Approximate values: calculated results with some random noise added.

As for Si0.21875Ge0.78125/Ge on Si0.0625Ge0.9375(001), the conduction band offset E<sub>c</sub>(Ge) − E<sub>c</sub>(Si<sub>0.21875</sub>Ge<sub>0.78125</sub>) with approximate HSE06+SOC comes out at 0.04 eV.
With approximate HSE06, the binding energy (isolated defects minus complex) for neutral pair from neutral constituents for the tin-tellurium pair (Sn<sub>Si</sub>–Te<sub>Si</sub>) in diamond cubic Si is 0.4 eV.
Going by approximate PBE0, the binding energy (isolated defects minus complex) for (B<sub>Si</sub>-Va<sub>O</sub>)[2+] from B<sub>Si</sub>[0] + Va<sub>O</sub>[2+] for B on Si's site next to a vacancy of O in HfSiO4 (I41/amd) should be 2.06 eV.
The value we adopt for the approximate HSE06 ε(0/1-) − E<sub>v</sub> of the boron-boron pair (B<sub>Be</sub>–B<sub>Be</sub>) in α-BeO is 7.09 eV.
The short answer is that the approximate r2SCAN binding energy (isolated defects minus complex) for (Al<sub>Sc</sub>-F<sub>O</sub>)[1+] from Al<sub>Sc</sub>[0] + F<sub>O</sub>[1+] for Al on Sc's site next to F on O's site in cubic Sc2O3 (Ia-3) is about 0.50 eV.
According to approximate r2SCAN, the segregation energy normalized by the number of defects for a Σ5(210) grain boundary in Cu, second form, with C in hole 1, in a 2-fold cell equals -1.2 eV.
Result for the vacancy-vacancy pair (Va<sub>O</sub>–Va<sub>Si</sub>) in sinoite (Si<sub>2</sub>N<sub>2</sub>O) (remark: the host may rearrange around v_O–v_Si(+2); a lower state of v_O–v_Si(+2) may be missing; v_Si can rearrange into a lower defect), approximate r2SCAN level, binding energy (isolated defects minus complex) for (Va<sub>O</sub>-Va<sub>Si</sub>)[2+] from Va<sub>O</sub>[2+] + Va<sub>Si</sub>[0]: 4.5 eV.
For the E<sub>seg</sub> relative to the bulk of Sb for Si in the film (site 10, with 7 Ti and 1 Si as neighbours) at a contact of amorphous Ti0.50Si0.50 on Si, sample 23, approximate r2SCAN (VASP, relaxed, spin orbit: False) yields about -1.0 eV.
In the approximate r2SCAN description of the tin-hydrogen pair (Sn<sub>Hf</sub>–H<sub>i</sub>) in monoclinic HfO<sub>2</sub> (P2<sub>1</sub>/c), the binding energy (isolated defects minus complex) for (Sn<sub>Hf</sub>-H<sub>i</sub>)[3-] from Sn<sub>Hf</sub>[2-] + H<sub>i</sub>[1-] is about -0.13 eV.
Within the approximate HSE06 approximation, the 3D migration barrier for O migration by the vacancy mechanism in SiC (F-43m, 3C, on Si's site, paired with a vacancy of Si, charge -2, unpaired electrons: 2) (remark: If the spin changes on the way, to 0 unpaired electrons, the barrier in r2SCAN could be as low as 6.79 eV; If the spin changes on the way, to 0 unpaired electrons, the barrier in HSE06 could be as low as 6.85 eV; In r2SCAN, in the smaller cell, this record's own spin lies at only 7.41 eV at the highest saddle of the path with 0 unpaired electrons) takes the value about 8.43 eV.
Checked the approximate r2SCAN+rVV10 with HSE06 band edges valence band offset E<sub>v</sub>(Cu<sub>2</sub>HgSiTe<sub>4</sub>) − E<sub>v</sub>(WSe<sub>2</sub>) for Cu<sub>2</sub>HgSiTe<sub>4</sub> (110) (I-42m) deposited on WSe<sub>2</sub> (0001) (P6<sub>3</sub>/mmc) and got about 0.99 eV.
Based on approximate r2SCAN+rVV10 with HSE06 band edges, the conduction band offset E<sub>c</sub>(SiC) − E<sub>c</sub>(InOF) for SiC (110) (F-43m) deposited on InOF (101) (Fddd) is estimated at about 0.66 eV.
The approximate r2SCAN with HSE06 band edges functional places the n-type Schottky barrier for the AlAs (001)/Ru interface (remark: this method failed a lab check: a barrier's change between two contacts on one III–V crystal; this method failed a lab check: a barrier's change between two nitrides or other such compounds on Si or Ge) at 0.82 eV.
